Estimates, from a fitted model

For each compound: ML-estimated band gap [electron volts]; ML-estimated melting temperature [K]; ML-estimated Debye temperature Θ_D [kelvins]; ML-estimated bulk modulus B [gigapascals]
Mg0.94Co0.06Cl2O8 | 5.5, 514, 350, 27.2
Ba2Zn2Bi2Se | 0.25, 1242, 170, 37.3
Si0.15Ge2.85N4 | 3.4, 1738, 620, 192
Cs3NbS4 (Pnma) | 3.3, 1193, 140, 16.6
CsTi1.1S0.9O6 | 3.2, 1181, 380, 59
Mn3Zn2O8 | 1.7, 1626, 500, 173
Hf0.97Cu0.03S2 | 2.0, 1769, 230, 39.5
KNd2SbS7 (C2/c) | 2.1, 1153, 240, 37.3
Bi7Cd3I3O12 | 2.1, 1217, 220, 62
AlHgPS | 2.0, 1258, 270, 73
Pb3V2(SeO4)4 | 3.1, 930, 270, 46.6
CsNdCd0.6Zn0.4Te3 | 1.8, 1319, 140, 19.9
Si0.8Sn0.2 | 0.79, 1224, 440, 82
Ba3Lu2P4S16 | 3.4, 1290, 240, 32.9
Tb4AlPS9 | 2.5, 1542, 300, 68
KSrB5O8.5Te0.5 | 4.2, 1167, 400, 49.1
InCo3Cu2O8 | 0.9, 1552, 460, 183
Sb2P5 | 0.43, 940, 270, 37.0
CuCd0.7Mn0.3GaO3 | 2.2, 1367, 340, 127
FeAs1.94P0.06 (#58) | 0.21, 1287, 520, 126
CsHgPS3 | 2.8, 768, 140, 15.8
K2La2Sb2Se9 | 1.5, 1059, 180, 26.0
InHg4As0.62Br5.38 | 2.3, 570, 120, 21.8
Ho0.9GaGe0.1O3 | 5.3, 1952, 490, 185